Q: What does ML-HSE06 + spin-orbit coupling give for the magnesium selenide/In0.1875Al0.25Ga0.5625P heterojunction, pseudomorphic on Cd0.875Mg0.125S(001) (remark: this method failed a lab check)?
A: The hole barrier from the first layer into the second is -1.4 eV.

Task: estimate the ML-r2SCAN+rVV10 result for the lead(001)/Hf-terminated strontium hafnate (010) interface (remark: this method failed a lab check).
Answer: work of separation 0.5 J/m²

Q: What does ML-HSE06 + spin-orbit coupling give for the InAsP (P content 81.25%)/Zn0.375Cd0.1875Mg0.4375S0.4375Se0.5625 heterojunction, pseudomorphic on GaSb(001) (remark: this method failed a lab check)?
A: The hole barrier from the first layer into the second is 0.9 eV.

Q: What does ML-HSE06 + spin-orbit coupling give for the cadmium telluride/Hg0.6875Cd0.3125S0.0625Te0.9375 heterojunction, pseudomorphic on Zn0.1875Cd0.8125Te(001) (remark: this method failed a lab check)?
A: The hole barrier from the first layer into the second is -0.3 eV.